SrCa₃CdSe₅ (P3̄m1) / ML-r2SCAN+rVV10 (remark: without LO-TO splitting) / highest optical phonon frequency at Γ 248 cm^-1
BiMg2SbO6 (R3) / ML-HSE06 (remark: without LO-TO splitting) / highest optical phonon frequency at Γ 689 cm^-1
Y₆CuZn₅ (Cmmm) / ML-r²SCAN (remark: without LO-TO splitting) / highest optical phonon frequency at Γ 187 cm^-1
Zn₂TeS (R3m) / ML-r2SCAN+rVV10 (remark: without LO-TO splitting) / highest optical phonon frequency at Γ 290 cm^-1
BaAg₂TiF₈ (P2/m) / ML-r²SCAN (remark: without LO-TO splitting) / highest optical phonon frequency at Γ 596 cm^-1
Na2PbS2 (P-3m1) / ML-r²SCAN (remark: without LO-TO splitting) / highest optical phonon frequency at Γ 231 cm^-1
SiHg₂Ge₂₄O₅₂ (P1) / ML-r²SCAN (remark: without LO-TO splitting) / highest optical phonon frequency at Γ 970 cm^-1
Ba8Mg4TeW3O24 (C2/m) / ML-HSE06 (remark: without LO-TO splitting) / highest optical phonon frequency at Γ 846 cm^-1